| compound | space group | system | theory | remark | result |
|---|---|---|---|---|---|
| amorphous strontium silicon tantalum oxide (Sr0.48Si0.36Ta0.16O1.6) | - | - | ML-r2SCAN meta-GGA | a learned potential made the glass | predicted gap with tail states 4.17 eV |
| Ta6NbCoOs2Pd2(0 0 1) surface | Pmmn, No. 59 | - | ML-r2SCAN meta-GGA | - | work function 4.59 eV |
| V12CoSi3(1 1 2) surface | Pmmm, No. 47 | - | ML-r2SCAN meta-GGA | - | surface energy 2.72 J/m² |
| MgSn3 | Pnma | (010) surface | ML-r2SCAN meta-GGA | - | work function 4.05 eV |
| KNaMoO3·3H2O | P31c, No. 159 | - | ML-HSE06 hybrid DFT | - | electronic permittivity 2.46 |
| a-SiO2/a-HfO2 interface with Li–W oxide interlayer (cation ratio 50:50) | - | - | ML-r2SCAN meta-GGA | a learned potential made the glass; this method failed a lab check; the HfO2 is largely crystalline | threshold shift -0.651 V |
| Ta2VN5 | P21/c, No. 14 | fluorine on the nitrogen site, defect formation energy minimized over growth conditions | ML-r2SCAN with HSE06 band edges | further charges may be stable | formation energy with Fermi level in mid gap -0.49 eV |
| YRu4As12 | Im-3 | - | ML-r2SCAN meta-GGA | - | formation energy -0.51 eV per atom |
| RhRu(CN)4 | I4/m, No. 87 | - | ML-r2SCAN+rVV10 | - | shear modulus 16.8 GPa |
| Sr(HTeO3)2 | P-1, No. 2 | - | ML-r2SCAN+rVV10 | - | hole mass 3.5 m_e |
| Pnma SrZnO2(101) with a P-3m1 PdTe2(0001) overlayer | - | - | ML-r2SCAN+rVV10 | this method failed a lab check | work of separation 0.51 J/m² |
| P-4m2 HgCdTe2(112) [zincblende (110)]/Fd-3m ZnGa2O4(100) | - | - | ML-r2SCAN+rVV10 with HSE06 band edges | - | valence offset (film less substrate) 3.33 eV |
| GdAl3O6 | R-3 | - | ML-r2SCAN meta-GGA | - | bulk modulus 205 GPa |
| silicon disulfide | P21/c, No. 14 | nitrogen on the sulfur site | ML-HSE06 hybrid DFT | further charges may be stable | transition level above valence band (0/-1) 1.23 eV |
| YTeCl | Pnma, No. 62 | - | ML-HSE06 hybrid DFT | - | predicted band gap 2.28 eV |
| MnN2O2F4 | P-1, No. 2 | - | ML-r2SCAN+rVV10 | - | bulk modulus 19.2 GPa |
| amorphous Si57Ge33Al10 oxide | - | - | ML-r2SCAN+rVV10 | a learned potential made the glass | formation energy -2.56 eV/atom |
| β-AlGaO3/β-Al0.75In0.5Ga0.75O3 on β-Al0.25In0.5Ga1.25O3(010) | - | - | an ML model of a dielectric-dependent hybrid + SOC | this method failed a lab check | hole barrier from the first layer into the second 0.01 eV |
| Hf6TaV2Fe2Pd | P4/mmm, No. 123 | - | ML-r2SCAN meta-GGA | - | plasma frequency 2.92 eV |
| Hf2MnZn6 | P-3m1 | - | ML-GGA-PBEsol | - | resistivity at 300 K 77 μΩ cm |
| amorphous tin aluminum indium oxide (Sn0.59Al0.25In0.16O1.795) | - | - | ML-r2SCAN+rVV10 | a learned potential made the glass | formation energy -2.07 eV/atom |
| YNi3 on Ge(111) | - | - | ML-r2SCAN meta-GGA | - | interface energy -0.38 J/m² |
| Na2ZrO3 | Cmc21 | (100) surface, from the bulk band edges | ML-r2SCAN meta-GGA | - | ionization potential 4.89 eV |
| 1L-PdSe2 on an Ag(110) electrode | - | - | ML-r2SCAN+rVV10 with HSE06 band edges | this method failed a lab check | electron barrier 0.69 eV |
| Sr2P2Se6 | R-3, No. 148 | - | ML-r2SCAN and r2SCAN+rVV10 | - | electronic permittivity 5.31 |
| Bi9TeS2Br21 | P3m1, No. 156 | - | ML-HSE06 hybrid DFT | - | predicted band gap 2.61 eV |
| YAgGa3(1 1 0) surface | I-4m2, No. 119 | - | ML-r2SCAN meta-GGA | - | adsorption energy of F by r2SCAN -1.84 eV |
| Ru(0001) on LaGaO3(100) (orthorhombic perovskite structure) | - | - | ML-r2SCAN+rVV10 | this method failed a lab check | work of separation 1.80 J/m² |
| a-Te-La-O (cation ratio Te:La = 90:10) | - | - | ML-r2SCAN with HSE06's shift | a learned potential made the glass; this method failed a lab check | predicted Tauc gap 3.62 eV |
| Ta2O5 | Pmmn | - | ML-r2SCAN+U | - | static dielectric constant 34.0 |
| I4/mmm Ba2ZrO4(001) on R-3m RbTmO2(10-14), fit 2 | - | - | ML-r2SCAN+rVV10 | this method failed a lab check | work of separation 0.81 J/m² |